ZnInScO4 (R3m), Al on Zn's site by ML-r2SCAN with HSE06 band edges (remark: further charges may be stable) → (+/0) charge transition level above the VBM 3.58 eV